Machine-learning estimates, not calculations

- 3C-SiC (space group F-43m), nearest-neighbour configuration of a vacancy left by a missing Si atom and a single Sr atom replacing C: estimated HSE06 binding energy of the +2 complex 4.82 eV
- monoclinic HfO2 (space group P2_1/c, #14), vanadium interstitial defect next to a sulfur atom occupying an oxygen lattice site: surrogate HSE06 binding energy (positive if they attract) (Fermi level at mid-gap) 0.34 eV
- tetragonal SrTiO3, first-neighbour pair formed by W occupying one Sr site and an extra H atom between lattice sites: ML-estimated HSE06 (remark: shallow levels aren't counted) +4/+3 transition level relative to the CBM (downward) 1.25 eV
- GaN, diffusing Cd interstitials in charge state +2, wurtzite: ML-predicted HSE06 migration barrier 0.98 eV
- monoclinic ZrO2 (space group P21/c), complex of iron on the zirconium site and lutetium replacing a zirconium atom: ML-HSE06 binding energy (Fermi level at the host's own trapped hole's level) 0.33 eV
- AlN (space group P63mc), As migration by the interstitial mechanism, wurtzite, charge +1: ML-predicted HSE06 migration energy 1.22 eV
- quartz-type GeO2, Co(i) with charge +3: ML-HSE06 migration barrier 0.52 eV
- bixbyite In2O3 (space group Ia-3), Te-on-O substitution and Sn occupying one In site side by side: estimated HSE06 (remark: shallow levels aren't counted) position of the +7/+5 level above the VBM 0.38 eV